These calculated values have been blurred a little, so none is exact

| crystal | space group | system | functional | remark | result |
|---|---|---|---|---|---|
| Ru | P63/mmc | Ag on Ru moving with a neighbouring V_Ru, hcp | approximate r2SCAN | - | migration energy (in all three dimensions) 2.21 eV |
| YOF | - | Be_i with charge +2, rhombohedral | approximate r2SCAN | - | migration barrier (within the (0 0 1) plane) 0.83 eV |
| 3C-SiC | - | interstitial Mo atoms with charge 0 | approximate r2SCAN | - | hopping barrier for long-range diffusion (in all three dimensions) 2.49 eV |
| fcc Ir | - | vacancy-assisted Ga on Ir sites (with V_Ir) | approximate r2SCAN | - | hopping barrier for long-range diffusion (in all three dimensions) 2.48 eV |
| Al2O3 | - | Mn_i carrying total charge +1, corundum | approximate r2SCAN | At the highest saddle the closed shell isn't the lowest electronic state; If the spin changes on the way, to 4 unpaired electrons, the barrier in r2SCAN could be as low as 2.69 eV; If the spin changes on the way, to 4 unpaired electrons, the barrier in HSE06 could be as low as 2.47 eV; If the spin changes on the way, to 2 unpaired electrons, the barrier in r2SCAN in the smaller cell could be as low as 3.43 eV | kinetic barrier to long-range diffusion (within the (0 0 1) plane) 4.18 eV |
| ZnO | - | Cd_Zn + V_Zn complex, q = -2, wurtzite | approximate HSE06 | - | migration energy (in all three dimensions) 1.22 eV |
| zinc-blende InP | - | Ar interstitial carrying total charge 0 | approximate r2SCAN | - | diffusion barrier (in all three dimensions) 0.86 eV |
| fcc Ag | - | Ti_Ag with a neighbouring V_Ag | approximate r2SCAN | - | diffusion barrier (in all three dimensions) 0.91 eV |
| Si3N4 | - | Ga_i^+1, β-phase | approximate r2SCAN | - | migration energy (along [0 0 1]) 0.42 eV |
| Sc2O3 | - | +2 state of the Mg interstitial, bixbyite | approximate r2SCAN | 1 of the search's elastic bands or relaxations gave no result, which could hide a lower path | long-range migration barrier (in all three dimensions) 1.21 eV |
| rock-salt ZrN | - | mobile interstitial C | approximate r2SCAN | - | diffusion barrier (in all three dimensions) 1.97 eV |
| ZrO2 | - | interstitial Cr atoms [+3], monoclinic, unpaired electrons: 3 | approximate HSE06 | - | migration barrier (along [1 0 1]) 2.15 eV |
| SiGe | - | Zr interstitial, q = 0, ordered zinc-blende, unpaired electrons: 2 | approximate HSE06 | - | migration energy (in all three dimensions) 2.79 eV |